Learned estimates of DFT results (not calculations)

Q: What does ML-r²SCAN+rVV10 give for Hg₁₁MoTe₄S₈ in P1?
A: The rigidity modulus is 9.8 GPa.

Task: estimate the ML-r2SCAN result for a-HfSiAlOx (Hf:Si:Al = 46:43:11) (remark: a learned potential made the glass).
Answer: low-frequency dielectric constant 9.6

Task: estimate the ML-r²SCAN+U+rVV10 result for Cr₃TeBr₇ in P3m1.
Answer: mh 3.6 m0

Task: estimate the ML-r²SCAN+rVV10 result for Bi(0001) deposited on Pt₂Si(112) (remark: this method failed a lab check).
Answer: work of interfacial separation per unit area 1.22 J/m^2

Task: estimate the ML model of a dielectric-dependent hybrid+SOC result for NaTaₓSb₁₋ₓO₃ (x = 0.75)/NaNbO₃, coherently strained to (001)-oriented InScO₃ (remark: this method failed a lab check).
Answer: conduction band step from NaTa₀.₇₅Sb₀.₂₅O₃ to NaNbO₃ -0.77 eV

Task: estimate the ML-r2SCAN result for Hf₆BiAl₂ in P6̄2m.
Answer: ωp 2.93 eV

Q: What does ML-r²SCAN+rVV10 give for the Sc₂TeSe₂ bilayer (remark: this method failed a lab check)?
A: The separation work is 0.285 J/m^2.

Task: estimate the ML-r2SCAN result for Cs6Zr3Ti35N30 in Pmma.
Answer: estimated band gap 0.00 eV

Task: estimate the ML-r²SCAN+rVV10 result for the PbSe₂ homobilayer (parent space group 166) (remark: this method failed a lab check).
Answer: separation work 0.336 J/m^2

Q: What does ML-r²SCAN+rVV10 with HSE06 band edges give for P63mc AlN(10-10) on Pnma CaSnO3(001)?
A: The valence band step from CaSnO₃ to AlN is 1.47 eV.

Q: What does ML-r2SCAN give for Ta2ZrAl5 in C222?
A: The estimated band gap is 0.00 eV.

Q: What does ML-r²SCAN+rVV10 give for Mg₄HgSe₅ in Cmc2₁?
A: The rigidity modulus is 15.9 GPa.